formula, space group, case, theory, remark, result
La2TlBi3Pt12, F-43m, -, ML-r²SCAN, -, unscreened plasma frequency 2.67 eV
MgMoO4, C2/m, interstitial H, ML-DD-RSH-CAM, further charges may be stable, acceptor ionization energy (0/-) 6.34 eV
Mg2Ni4Si3, Cmce, (001) surface, ML-r²SCAN, -, γ_surf 1.63 J m⁻²
CaYPt2Ga2, P-3m1, -, ML-r²SCAN, -, predicted bandgap 0.00 eV